Approximate values from a learned model for real and hypothetical materials.

[ML-r²SCAN] Sr₅MgNb₃₆O₉₆ [P1]: estimated E_gap = 2.70 eV